Output of a DFT surrogate (not calculations).

Mo(111)/1L-WSe<sub>2</sub> was studied in ML-r²SCAN+rVV10, where its rigid work of separation equals 1.30 J/m^2.

Zn(0001)/1L-ZrNCl was studied in ML-r²SCAN+rVV10, where its rigid work of separation equals 0.31 J/m^2.

Within ML-r²SCAN+rVV10, In(101)/1L-WSSe (Se side down) is found to have a rigid work of separation of 0.40 J/m^2.

Re(0001)/1L-ZrNCl was studied in ML-r²SCAN+rVV10, where its rigid work of separation equals 0.45 J/m^2.

Within ML-r²SCAN+rVV10, Mg(0001)/1L-α-In<sub>2</sub>Se<sub>3</sub> (octahedral In down) is found to have a rigid work of separation of 3.43 J/m^2.

Within ML-r²SCAN+rVV10, graphite/1L-SnO is found to have a rigid work of separation of 0.22 J/m^2.

Within ML-r²SCAN+rVV10, ZrSiSe/1L-TiS<sub>3</sub> is found to have a rigid work of separation of 0.31 J/m^2.

Within ML-r²SCAN+rVV10, Ni(100)/1L-PdSe<sub>2</sub> is found to have a rigid work of separation of 3.41 J/m^2.

In(101)/1L-GaTe was studied in ML-r²SCAN+rVV10, where its rigid work of separation equals 0.34 J/m^2.

Within ML-r²SCAN+rVV10, Mg(0001)/1L-MoSSe (Se side down) is found to have a rigid work of separation of 0.49 J/m^2.

Ti<sub>2</sub>CCl<sub>2</sub>/1L-MoSe<sub>2</sub> was studied in ML-r²SCAN+rVV10, where its rigid work of separation equals 0.29 J/m^2.

Within ML-r²SCAN+rVV10, monolayer GaS on Pt(100) is found to have a rigid work of separation of 1.28 J/m^2.